Surrogate-model predictions

1. Ba₄As₂O(001) [I4/mmm]/Cu₂CdSnS₄(001) [I4̄2m] interface: ML-predicted r2SCAN+rVV10 work of separation 0.84 J/m²